Estimated by a model fitted to DFT

Ge_Be–Ti_Be in wurtzite BeO (#186) was studied in ML-estimated DFT-HSE06, where its binding energy of the complex (positive means attraction) for Fermi energy at mid-gap equals -0.08 eV.

N_P–Ta_Ga in 3C-GaP was studied in estimated DFT-HSE06, where its binding energy of the complex (positive means attraction) for N_P^{0} + Ta_Ga^{-} -> (N_P-Ta_Ga)^{-} equals 0.57 eV.

Within ML-estimated DFT-HSE06, Ca_Hf–Y_Hf in Hf1 O4 Zr1 (#7) (ordered mixed crystal) is found to have a binding energy of the complex (positive means attraction) for Ca_Hf^{2-} + Y_Hf^{-} -> (Ca_Hf-Y_Hf)^{3-} of -0.32 eV.

C on O's site next to interstitial vanadium (V, which isn't a vacancy) in alpha-Al2O3 (R-3c) was studied in surrogate DFT-HSE06, where its binding energy of the complex (positive means attraction) for C_O^{5+} + vanadium_i^{3+} -> (C_O-vanadium_i)^{8+} equals -3.08 eV.

Fe_Zr–Ni_Si in zircon (ZrSiO4) was studied in surrogate DFT-HSE06, where its binding energy of the complex (positive means attraction) for Fe_Zr^{-} + Ni_Si^{-} -> (Fe_Zr-Ni_Si)^{2-} equals 0.2 eV.

N_Se–F_i in 2H-WSe2 (#194) was studied in surrogate DFT-HSE06, where its binding energy of the complex (positive means attraction) for Fermi energy at the conduction band edge equals -0.21 eV.

C_i–H_i in monoclinic ZrO2 (#14) was studied in ML-DFT-HSE06, where its binding energy of the complex (positive means attraction) for C_i^{0} + H_i^{+} -> (C_i-H_i)^{+} equals 0.84 eV.

Within ML-DFT-HSE06, N_Si–Sc_Si in diamond cubic Si is found to have a binding energy of the complex (positive means attraction) for Fermi energy at the valence band edge of 1.76 eV.

Within ML-predicted DFT-HSE06, C_O–Sc_Ge in α-quartz GeO2 (#152) is found to have a binding energy of the complex (positive means attraction) for C_O^{+} + Sc_Ge^{-} -> (C_O-Sc_Ge)^{0} of 1.57 eV.

Y_Hf–Fe_i in baddeleyite-type HfO2 was studied in estimated DFT-HSE06, where its binding energy of the complex (positive means attraction) for neutral pair from neutral constituents equals 3.6 eV.

Within ML-estimated DFT-HSE06, Bi_Ge–Be_i in diamond-cubic Ge (#227) is found to have a binding energy of the complex (positive means attraction) for Bi_Ge^{+} + Be_i^{0} -> (Bi_Ge-Be_i)^{+} of 0.44 eV.

K on Ga's site next to La on Ga's site in wurtzite GaN (P63mc) was studied in ML-predicted DFT-HSE06, where its binding energy of the complex (positive means attraction) for neutral pair from neutral constituents equals 0.5 eV.

Be_C–I_C in C (#227) was studied in estimated DFT-HSE06, where its binding energy of the complex (positive means attraction) for Be_C^{2-} + I_C^{+} -> (Be_C-I_C)^{-} equals 4.08 eV.

Interstitial F next to interstitial Fe in zinc-blende CdTe (F-43m) was studied in ML-predicted DFT-HSE06, where its binding energy of the complex (positive means attraction) for F_i^{-} + Fe_i^{0} -> (F_i-Fe_i)^{-} equals 0.19 eV.

Within ML-DFT-HSE06, K_Al–Mg_Al in wurtzite AlN is found to have a binding energy of the complex (positive means attraction) for K_Al^{-} + Mg_Al^{-} -> (K_Al-Mg_Al)^{2-} of -0.12 eV.

F_O–Ni_i in cubic Y2O3 (#206) was studied in ML-estimated DFT-HSE06, where its binding energy of the complex (positive means attraction) for F_O^{+} + Ni_i^{0} -> (F_O-Ni_i)^{+} equals 0.2 eV.

Within ML-DFT-HSE06, Be_Ga–Mo_Ga in zincblende GaAs (#216) is found to have a binding energy of the complex (positive means attraction) for neutral pair from neutral constituents of 1.07 eV.

Within ML-DFT-HSE06, C_O–Sr_In in bixbyite In2O3 is found to have a binding energy of the complex (positive means attraction) for C_O^{4+} + Sr_In^{-} -> (C_O-Sr_In)^{3+} of 1.72 eV.

I_Si–O_C in 4H-SiC (#186) was studied in ML-predicted DFT-HSE06, where its binding energy of the complex (positive means attraction) for I_Si^{0} + O_C^{0} -> (I_Si-O_C)^{0} equals 3.12 eV.

K_Sn–Sr_Sn in alpha-SnO was studied in ML-DFT-HSE06, where its binding energy of the complex (positive means attraction) for Fermi energy at mid-gap equals 0.01 eV.

Within ML-DFT-HSE06, Mo on B's site next to interstitial Na in BN (F-43m) is found to have a binding energy of the complex (positive means attraction) for Mo_B^{3+} + Na_i^{+} -> (Mo_B-Na_i)^{4+} of -1.62 eV.

Within estimated DFT-HSE06, Na_Ga–Nb_Ga in monoclinic Ga2O3 is found to have a binding energy of the complex (positive means attraction) for Na_Ga^{2-} + Nb_Ga^{2+} -> (Na_Ga-Nb_Ga)^{0} of 1.94 eV.

Within ML-predicted DFT-HSE06, As on P's site next to interstitial In in zinc-blende InP (F-43m) is found to have a binding energy of the complex (positive means attraction) for Fermi energy at the conduction band edge of 0.23 eV.

Within ML-predicted DFT-HSE06, Ga on Zn's site next to Sn on Zn's site in wurtzite ZnO (P63mc) is found to have a binding energy of the complex (positive means attraction) for Fermi energy at mid-gap of -0.85 eV.